formula, method, remark, result
orthorhombic ZnSiN2(010) on half-Heusler YPtSb(110), ML-r²SCAN+rVV10 with HSE06 band edges, -, valence band offset (ZnSiN2 relative to YPtSb) -2.72 eV
cubic ScNiBi(110) on trigonal SrMg2Bi2(10-11), ML-r²SCAN+rVV10 with HSE06 band edges, -, valence band offset (ScNiBi relative to SrMg2Bi2) 0.36 eV
hexagonal ScAl3C3(0001) on tetragonal Bi2OS2(001), ML-r²SCAN+rVV10 with HSE06 band edges, -, valence band offset (ScAl3C3 relative to Bi2OS2) 1.48 eV
rhombohedral LiCoO2(10-14) on monoclinic Cu2GeS3(010), ML-r²SCAN+rVV10 with HSE06 band edges, -, valence band offset (LiCoO2 relative to Cu2GeS3) -1.56 eV
"monoclinic ScNbO4(110) on hexagonal MoS2(0001), fit 2", ML-r²SCAN+rVV10 with HSE06 band edges, -, valence band offset (ScNbO4 relative to MoS2) -2.35 eV
"orthorhombic Sb2Se3(100) on cubic KZnF3(100), fit 4", ML-r²SCAN+rVV10 with HSE06 band edges, -, valence band offset (Sb2Se3 relative to KZnF3) 2.25 eV
hexagonal CuI(0001)A on cubic Xe(100), ML-r²SCAN+rVV10 with HSE06 band edges, -, valence band offset (CuI relative to Xe) 2.74 eV
α-SrBr2(001) on orthorhombic LaGaO3(110), ML-r²SCAN+rVV10 with HSE06 band edges, -, valence band offset (SrBr2 relative to LaGaO3) 0.71 eV
B1 MgO(100) on rhombohedral NiTiO3(10-11), ML-r²SCAN+rVV10 with HSE06 band edges, -, valence band offset (MgO relative to NiTiO3) -0.10 eV
orthorhombic perovskite BaTiO3(010) on orthorhombic CdP2(100), ML-r²SCAN+rVV10 with HSE06 band edges, -, valence band offset (BaTiO3 relative to CdP2) -2.63 eV
cubic SiC2N4(110) on orthorhombic GdScO3(110), ML-r²SCAN+rVV10 with HSE06 band edges, 4f levels left out, valence band offset (SiC2N4 relative to GdScO3) -0.13 eV
cubic MgSe2(110) on tetragonal AgAlS2(101), ML-r²SCAN+rVV10 with HSE06 band edges, -, valence band offset (MgSe2 relative to AgAlS2) 0.24 eV
orthorhombic ZnSiN2(010) on t-ZrO2(101), ML-r²SCAN+rVV10 with HSE06 band edges, -, valence band offset (ZnSiN2 relative to ZrO2) 1.53 eV
tetragonal ThOS(001) on zinc-blende ScP(110), ML-r²SCAN+rVV10 with HSE06 band edges, -, valence band offset (ThOS relative to ScP) -1.06 eV
R-3 MgPdF6(0001) on R-3m RbHoSe2(10-14), ML-r²SCAN+rVV10 with HSE06 band edges, 4f levels left out, valence band offset (MgPdF6 relative to RbHoSe2) -3.57 eV
"cubic PbTe(100) on orthorhombic Ca2Ge(100), fit 2", ML-r²SCAN+rVV10 with HSE06 band edges, -, valence band offset (PbTe relative to Ca2Ge) -0.78 eV
Immm LiC(101) on I-42d CuInS2(110), ML-r²SCAN+rVV10 with HSE06 band edges, -, valence band offset (LiC relative to CuInS2) -2.55 eV
tetragonal CdSiAs2(101) on rhombohedral LiRhO2(10-14), ML-r²SCAN+rVV10 with HSE06 band edges, -, valence band offset (CdSiAs2 relative to LiRhO2) 0.80 eV
tetragonal PrOI(001) on rhombohedral TiNb3O6(10-11), ML-r²SCAN+rVV10 with HSE06 band edges, 4f levels left out, valence band offset (PrOI relative to TiNb3O6) -2.06 eV
I41/amd ZrSiO4(100) on P61 In2Se3(10-10), ML-r²SCAN+rVV10 with HSE06 band edges, -, valence band offset (ZrSiO4 relative to In2Se3) -2.94 eV
F-43m GaP(100) on Cmcm Sr3Sn2O7(100), ML-r²SCAN+rVV10 with HSE06 band edges, -, valence band offset (GaP relative to Sr3Sn2O7) 2.88 eV
P31c Si3N4(10-10) on C2/m HgCdO2(100), ML-r²SCAN+rVV10 with HSE06 band edges, -, valence band offset (Si3N4 relative to HgCdO2) 0.46 eV
cubic CaSe(100) on rhombohedral double perovskite Ba2BiSbO6(01-12), ML-r²SCAN+rVV10 with HSE06 band edges, -, valence band offset (CaSe relative to Ba2BiSbO6) 0.60 eV
B1 MgO(100) on monoclinic TiS3(10-1), ML-r²SCAN+rVV10 with HSE06 band edges, -, valence band offset (MgO relative to TiS3) -0.97 eV